NaAgI<sub>2</sub>, ML-estimated melting temperature: 807 K (RT)
AgP, ML-estimated melting temperature: 963 K (RT)